Calculated results with some random noise added

Formula	Symmetry	Case	Method	Remark	Neutral-state association energy [eV]
alpha-quartz SiO2	P3221	C_Si substitutional defect directly beside Mg occupying one Si site	approximate HSE06	C_Si–Mg_Si can rearrange into a lower defect; the host may rearrange around Mg_Si(0)	0.91